Compound	Method	Remark	Work of separation with slabs frozen at the interface geometry [J m-2]
largely disordered AgRe on top of alumina	ML-r²SCAN	a learned potential made the glass	0.86